formula  space group  method  remark  highest-frequency Γ mode without LO–TO splitting [1/cm]
Ti2O2Te  P42/nmc  ML-r2SCANh  without LO-TO splitting  587
TlVO3  P-1  ML-DFT-r2SCAN  without LO-TO splitting  932
Nd2YCr2BiS9  P63/mmc  ML-r2SCAN+rVV10  without LO-TO splitting  397
K3LiP2O7  C2221  ML-DFT-r2SCAN  without LO-TO splitting  1153
Sc2Si2O7  P-1  ML-DFT-r2SCAN  without LO-TO splitting  1070
YVOS2  C2/m  ML-DFT-r2SCAN  without LO-TO splitting  547
Zn3Ti2O7  Cmc21  ML-r2SCAN+U  without LO-TO splitting  767
Ca8PbSn3O16  R-3c  ML-DFT-r2SCAN  without LO-TO splitting  669